monoclinic BiIn3S4 in #9, point defect Mg_S, under the most favorable growth conditions for the defect by ML-r²SCAN+rVV10 with HSE06 band edges (remark: further charges may be stable) => defect formation energy with EF halfway between the VBM and CBM 1.01 eV
monoclinic BaGaSiN3 in #4, point defect V_N by an ML model of the study of a defect (r²SCAN, against HSE06's band edges) (remark: further charges may be stable) => defect formation energy at mid-gap under the most favorable growth conditions 1.78 eV
InAlP2 in R3m, Al on In's site, in the growth that favours it most by ML-r²SCAN with HSE06 band edges (remark: further charges may be stable) => defect formation energy with EF halfway between the VBM and CBM -0.08 eV
tetragonal K2UO4 in #139, point defect Nb_U, under the most favorable growth conditions for the defect by ML-r²SCAN with HSE06 band edges (remark: further charges may be stable) => defect formation energy with EF halfway between the VBM and CBM 1.62 eV
Rb3KAu6S5 in P31m, K on Au's site, in the growth that favours it most by ML-r²SCAN with HSE06 band edges (remark: further charges may be stable) => defect formation energy with EF halfway between the VBM and CBM 0.73 eV
triclinic C11H13NO4 in #2, point defect Zn_i by an ML model of the study of a defect (r²SCAN, against HSE06's band edges) (remark: further charges may be stable) => defect formation energy at mid-gap under the most favorable growth conditions 2.91 eV
MoO(As2O7) in C2/m, F on O's site, in the growth that favours it most by ML-r²SCAN+rVV10 with HSE06 band edges (remark: further charges may be stable) => defect formation energy with EF halfway between the VBM and CBM -0.60 eV
rhombohedral LaAuO2 in #166, point defect Mg_La by an ML model of the study of a defect (r²SCAN, against HSE06's band edges, with one trapped carrier's self-interaction removed) (remark: further charges may be stable) => defect formation energy at mid-gap under the most favorable growth conditions 1.27 eV
CdBeTe2 in I-42d, Pd on Te's site, in the growth that favours it most by ML-r²SCAN+rVV10 with HSE06 band edges (remark: further charges may be stable) => defect formation energy with EF halfway between the VBM and CBM 2.13 eV
TlLu7Ta8O32 in C2, Yb on Ta's site, in the growth that favours it most by ML-r²SCAN with HSE06 band edges (remark: further charges may be stable) => defect formation energy with EF halfway between the VBM and CBM 1.13 eV
orthorhombic Ca2Si in #62, point defect V_Si, under the most favorable growth conditions for the defect by ML-r²SCAN with HSE06 band edges (remark: further charges may be stable) => defect formation energy with EF halfway between the VBM and CBM 0.45 eV
layered hexagonal MgMoN2, point defect H_i by an ML model of the study of a defect (r²SCAN, against HSE06's band edges) (remark: further charges may be stable) => defect formation energy at mid-gap under the most favorable growth conditions 3.30 eV
tetragonal AgGaGeS4 in #82, point defect F_S, under the most favorable growth conditions for the defect by ML-r²SCAN with HSE06 band edges (remark: further charges may be stable) => defect formation energy with EF halfway between the VBM and CBM 1.31 eV
cubic MgAl2O4 in #227, point defect H_i by an ML model of the study of a defect (r²SCAN, against HSE06's band edges) (remark: further charges may be stable) => defect formation energy at mid-gap under the most favorable growth conditions 2.15 eV
hexagonal Ba3NiC6 in #176, point defect B_C, under the most favorable growth conditions for the defect by ML-r²SCAN with HSE06 band edges (remark: further charges may be stable) => defect formation energy with EF halfway between the VBM and CBM 0.77 eV
double perovskite Ba2CaTeO6, point defect Gd_Ba, under the most favorable growth conditions for the defect by ML-r²SCAN with HSE06 band edges (remark: further charges may be stable) => defect formation energy with EF halfway between the VBM and CBM 1.14 eV